Rough figures, taken from calculations and perturbed at random

1. Si2N2O (space group Cmc21), nearest-neighbor pair of carbon in place of one nitrogen atom and carbon in place of one nitrogen atom: approximate HSE06 CBM-referenced depth of ε(0/-1) 4.14 eV
2. zinc-blende ZnSe, substitutional indium on the zinc sublattice next to a vacancy on the selenium site: approximate HSE06 association energy for In_Zn(+1) + v_Se(+2) → In_Zn–v_Se(+3) -1.4 eV
3. wurtzite GaN (space group P63mc), first-neighbour pair formed by the Ga vacancy and interstitial H: approximate HSE06 ε(+1/0) − E_V 0.85 eV
4. ferroelectric orthorhombic HfO2, one N atom in place of a host O atom adjacent to the Si-on-Hf substitution: approximate HSE06 (remark: N_O–Si_Hf(-6) may not be converged; some electrons of N_O–Si_Hf(-6) may be the host's own) energy gain upon N_O(-1) + Si_Hf(-2) + 3 e⁻ → N_O–Si_Hf(-6) 0.4 eV